Neural-network predictions (not calculations):

With ML-DFT-r2SCAN, we obtain for the SrLaGe$_4$(001) surface (No. 119) a work function φ of 2.58 eV.

Calculations on TaSbO$_5$ (No. 15) with ML-DFT-r2SCAN yield an electron effective mass m* of 0.71 m0.

Calculations on H in Ag at 750 K with ML-DFT-r2SCAN yield a free energy change per solute atom on segregation from the bulk to grain boundaries of 0.01 eV.

With ML-DFT-HSE06, we obtain for Lu16Zr15SnO56 (Cm) an ε$_∞$ of 3.93.

Calculations on the β-Al$_{0.5}$In$_{0.25}$Ga$_{1.25}$O$_3$/β-AlIn$_{0.5}$Ga$_{0.5}$O$_3$ heterojunction grown on β-Ga$_2$O$_3$(001) with an ML model of a dielectric-dependent hybrid+SOC (remark: this method failed a lab check) yield a CBM of β-AlIn$_{0.5}$Ga$_{0.5}$O$_3$ relative to β-Al$_{0.5}$In$_{0.25}$Ga$_{1.25}$O$_3$ of -0.06 eV.

Calculations on Cu$_2$MgGeTe$_4$ (No. 121) with ML-DFT-r2SCAN yield an α$_V$/3 at 300 K of 9.0 ppm/K.

Calculations on I4/mcm Ir3Si(101) on Fm-3m NaCl(100) with ML-r2SCAN+rVV10 with HSE06 band edges (remark: this method failed a lab check) yield an E$_c$ − E$_F$ at the interface of 2.93 eV.

Calculations on Gd$_3$Te$_2$As$_2$Cl$_{11}$ (No. 176) with ML-r2SCAN+rVV10 (remark: without LO-TO splitting) yield an ω$_{max}$(Γ) of 310 cm⁻¹.

With ML-DFT-HSE06, we obtain for amorphous As64La36 oxide (remark: a learned potential made the glass) an estimated E$_g$ (with band tails) of 4.85 eV.

Calculations on the TiIr$_3$/InAlAs$_2$ (001) contact with ML-DFT-r2SCAN yield a specific interfacial energy of 0.87 J/m².

Calculations on (Y$_2$O$_3$)$_{0.653}$(ZrO$_2$)$_{0.182}$(SiO$_2$)$_{0.165}$ glass with ML-r2SCAN+rVV10 (remark: a learned potential made the glass) yield a formation energy relative to the pure elements of -3.75 eV/atom.

With ML-r2SCAN with HSE06's shift, we obtain for (SiO$_2$)$_{0.742}$(La$_2$O$_3$)$_{0.258}$ glass (remark: a learned potential made the glass; this method failed a lab check) an estimated Tauc band gap of 6.42 eV.

Calculations on Bi3Cu on amorphous Al2O3 with 7 O/nm² between them with ML-DFT-r2SCAN (remark: a learned potential made the glass) yield an unrelaxed W$_{sep}$ of 1.99 J/m².

With ML-r2SCAN+rVV10, we obtain for I4/mmm TiGa$_3$ (112) on Imma Zn$_2$SnO$_4$ (001) [spinel (100)] (remark: this method failed a lab check) an interface separation energy of 1.86 J/m².

With ML-r2SCAN+rVV10, we obtain for C2/c LuNbO$_4$ (010) on P6$_3$/mmc GaS (0001), lattice match 2 (remark: this method failed a lab check) an interface separation energy of 0.30 J/m².

With ML-HSE06+SOC, we obtain for In0.5625Ga0.4375As/In0.875Al0.125As0.1875P0.8125 on InP(001) (remark: this method failed a lab check) a CBM of In$_{0.875}$Al$_{0.125}$As$_{0.1875}$P$_{0.8125}$ relative to In$_{0.5625}$Ga$_{0.4375}$As of 0.41 eV.